Estimated by a model fitted to DFT

Q: What does ML-HSE06 give for molybdenum replacing a carbon atom paired with tin on the silicon site in 4H-SiC (space group P63mc)?
A: The binding energy (positive if they attract) (between neutral defects) is 0.15 eV.

Q: What does estimated HSE06 give for the N interstitial and one Ni atom in an interstitial position side by side in monoclinic HfO2?
A: The pair binding energy (N_i(-1) + Ni_i(+1) → N_i–Ni_i(0)) is 0.97 eV.